These calculated values have been blurred a little, so none is exact

[approximate HSE06] 4H-SiC, nearest-neighbour pair of an interstitial F atom and Ge substituting for Si: transition level above valence band (+1/-1) = 1.05 eV
[approximate HSE06] α-quartz SiO2, Ga-on-Si substitution immediately neighbouring one Ga atom in place of a host Si atom (remark: the host may rearrange around Ga_Si–Ga_Si(+1)): energy of the +1/0 transition above the valence band top = 0.02 eV
[approximate HSE06] θ-Al2O3 (C2/m), first-neighbour pair formed by one N atom in place of a host O atom and a single F atom replacing O: transition level above valence band (+2/+1) = 1.35 eV
[approximate HSE06] Hf0.5Zr0.5O2 in hafnia's polar orthorhombic form, with Hf and Zr in alternate (001) planes, La on Zr's site next to W on Hf's site: transition level above valence band (-2/-3) = 4.8 eV